Cd0.3125Zn0.6875Se/Si, coherently strained to (110)-oriented Ge was studied in ML-HSE06 + SOC (remark: this method failed a lab check), where its conduction band discontinuity ΔEc (positive if higher in Si) equals -0.12 eV. Within ML-r2SCANh, tetragonal O7Sn2Sr3 [No. 139] is found to have a static dielectric constant ε0 of 24.0. the CoGa3/diamond(100) interface was studied in ML-r2SCAN with HSE06 band edges (remark: this method failed a lab check), where its Schottky barrier to the conduction band equals 4.56 eV. Within ML-r2SCAN with HSE06 band edges, the H interstitial (H_i) in tetragonal Cd2OS [No. 122] (in the growth that favours it most) (remark: further charges may be stable) is found to have an E_form (EF at midgap) of -0.26 eV. orthorhombic AuC4Ti6 [No. 63] was studied in ML-r2SCAN, where its incompressibility equals 205 GPa. Within ML-r2SCAN, tetragonal Cu2GaRh4Ti [No. 123] is found to have a shear modulus of 82 GPa. orthorhombic BiCa4SSb [No. 63] was studied in ML-r2SCAN+rVV10, where its predicted band gap Eg equals 1.04 eV. O in Al at 400 K was studied in ML-r2SCAN, where its intergranular segregation free energy equals -0.37 eV. Within ML-HSE06 + SOC, In0.125Ga0.875As/AlAs0.9375P0.0625 on Ge(110) (remark: this method failed a lab check) is found to have a valence band discontinuity ΔEv (positive if higher in In0.125Ga0.875As) of 0.69 eV. Within ML-r2SCAN, a crystalline WN/amorphous HfSiO4 stack (remark: a learned potential made the glass; this method failed a lab check) is found to have an effective metal work function of 4.51 eV. P substituting for As (P_As) in cubic cobalt triarsenide (CoAs3) [No. 204] (in the growth that favours it most) was studied in ML-r2SCAN with HSE06 band edges (remark: further charges may be stable), where its E_form (EF at midgap) equals 0.04 eV. orthorhombic IrO24Ti11 [No. 51] was studied in ML-r2SCAN+U, where its predicted band gap Eg equals 0.55 eV. Within ML-r2SCAN with HSE06 band edges, the Ti2Pd3/Ge(100) interface (remark: this method failed a lab check) is found to have a Schottky barrier to the conduction band of 0.54 eV. Within ML-r2SCAN, the (10-13) surface plane of hexagonal BiTeTi2 [No. 187] is found to have a surface energy σ of 0.77 J/m2. Within ML-r2SCAN, tetragonal Bi2Zr [No. 140] is found to have an intrinsic resistivity at 300 K of 50 μΩ·cm. orthorhombic B2InNbO6 [No. 31] was studied in ML-r2SCAN, where its high-frequency dielectric constant ε∞ equals 3.93.